Approximate values: calculated results with some random noise added.

For reference, the approximate r2SCAN+rVV10 with HSE06 band edges electron Schottky barrier for SrMg(100) [Pm$\bar{3}$m] on top of CZTSe(100) [I$\bar{4}$] (remark: this method failed a lab check: a barrier's change between two metals on one substrate) is about 0.40 eV.
The predicted E$_{v}$(Ag$_{4}$SiO$_{4}$) - E$_{v}$(Si$_{2}$N$_{2}$O) for silver orthosilicate (110) [P4$_{2}$/n] on top of disilicon dinitride oxide (110) [Cmc2$_{1}$], using approximate r2SCAN+rVV10 with HSE06 band edges, is 0.76 eV.
Note on the Sb-doped a-Ti$_{0.50}$Si$_{0.50}$/Si contact (wide sample 6, dopant on Si site 22 in the film, next to 5 Ti + 2 Si): impurity segregation energy from the bulk with approximate r2SCAN (Ansatz, on VASP's structure, spin orbit: False) is -0.29 eV.
For reference, the approximate r2SCAN meta-GGA segregation energy at the most favourable site for Co with Mo in solid solution (400 K) is about -0.85 eV.
The ΔG$_{seg}$ at grain boundaries obtained with approximate r2SCAN meta-GGA for Li dissolved in Co (hcp) at 550 K is about -0.29 eV.
What does approximate HSE06 hybrid DFT give for the binding energy for neutral defects (energy cost of separating the pair) of the S$_\text{O}$-Ta$_\text{Hf}$ associate in monoclinic HfO$_{2}$ (P2$_{1}$/c, monoclinic) (remark: a level of S_O–Ta_Hf may be missing)? 0.22 eV.
Entry for the Mg$_\text{In}$-Si$_\text{In}$ associate in c-In$_{2}$O$_{3}$: approximate HSE06 hybrid DFT binding energy for neutral defects (energy cost of separating the pair) = about 1.85 eV.
Within approximate r2SCAN meta-GGA, the E$_{m}$ in the (0 0 1) plane for Ta$_\text{i}$ migration in rutile TiO$_{2}$ (q = +5) (remark: r2SCAN's barrier changed by -0.34 eV from the smaller supercell to the larger, so it may not be converged in the cell's size; In r2SCAN another form that isn't compact lies up to 0.2 eV below the one that the barrier counts from) comes to 1.08 eV.
What does approximate r2SCAN meta-GGA give for the partitioning energy (bulk Al$_{0.5}$Ga$_{0.5}$As minus bulk GaAs) of Mn substituting for Al or Ga at the Al$_{0.5}$Ga$_{0.5}$As/GaAs(001) interface (1.56·10¹⁴ at./cm²)? about 0.1 eV.
For the Hg$_{0.1875}$Cd$_{0.8125}$S$_{0.625}$Se$_{0.375}$/CdSSe (Se fraction 0.9375) heterojunction, pseudomorphic on ZnTe(001), the E$_{v}$(Hg$_{0.1875}$Cd$_{0.8125}$S$_{0.625}$Se$_{0.375}$) - E$_{v}$(CdS$_{0.0625}$Se$_{0.9375}$) at the approximate HSE06 with spin–orbit coupling level of theory is about -0.1 eV.
The entry for substitutional Al on Ge site 4, coordinated by 3 Ti, 2 Ge and 1 Si, in atomic layer 1 of the Si$_{0.5}$Ge$_{0.5}$/amorphous Ti$_{0.50}$(Si,Ge)0.50 interface (sample 9) records the approximate HSE06 (VASP, unrelaxed, spin: True) change in electron barrier height (ΔΦ$_{B}$,n) as 0.28 eV.
Applied to the As$_\text{N}$-Be$_\text{Ga}$ associate in hexagonal GaN (remark: As_N–Be_Ga can rearrange into a lower defect), approximate HSE06 hybrid DFT gives the binding energy for E$_{F}$ at midgap (energy cost of separating the pair) as 0.62 eV.
Using approximate HSE06 hybrid DFT, we find that the (+1/+3) charge transition level below the CBM for the Ti$_\text{Ga}$-V$_\text{O}$ associate in beta-Ga$_{2}$O$_{3}$ (C2/m, monoclinic) is about 1.5 eV.
The entry for Ca$_\text{i}$ migration in wurtzite GaN (q = +2) records the approximate HSE06 hybrid DFT E$_{m}$ in the (0 0 1) plane as 1.2 eV.
